Estimated by a model fitted to DFT

formula	functional	remark	work of separation [J/m²]
Na(110)/tetragonal zirconia-type ZrO2(001) stack	ML-estimated r2SCAN+rVV10	this method failed a lab check: a work of adhesion's change between two substrates	0.75